compound, space group, theory, remark, result
ordered Al0.125Ga0.875Ni3O, "C2/m, monoclinic", ML-DFT-PBEsol, -, shear modulus μ 66 GPa
amorphous 49.1K2O–20.8Al2O3–18.9La2O3–11.3ZrO2 (mol%), -, ML-r2SCAN+rVV10, a learned potential made the glass, material density 3.87 g cm⁻³